Machine-learning estimates (not calculations).

rhodium ditelluride/1L MoSSe (S side down) junction; ML-r2SCAN+rVV10 with HSE06 band edges (remark: this method failed a lab check); n-type Schottky barrier height: 0.6 eV
NbGa3 on Ga2AsP(001); ML-r2SCAN meta-GGA; areal energy density of the interface: 1.1 J m⁻²
Cs4CdNi3Br12 (space group R-3m); ML-r2SCAN+U (remark: without LO-TO splitting); maximum zone-center phonon frequency (no LO-TO splitting): 224 cm-1
melt-quenched amorphous (ZnO)0.62(SiO2)0.38; ML-r2SCAN+rVV10 (remark: a learned potential made the glass); density: 4.1 g/cm³
WTeO6 (space group Pn-3); ML-r2SCAN+U; G-modulus: 118 GPa
aluminum antimonide/AlGaSb (37.5% Al) interface, coherently strained to (001)-oriented In0.375Ga0.625As; ML-HSE06 with spin–orbit coupling (remark: this method failed a lab check); valence band offset of AlSb with respect to Al0.375Ga0.625Sb: -0.3 eV
YPt2Sn2 (space group C2/m); ML-r2SCAN meta-GGA; plasma frequency: 4.6 eV
Sr4ScO5 (space group I4/m); ML-r2SCAN+U; predicted band gap E_g: 0.0 eV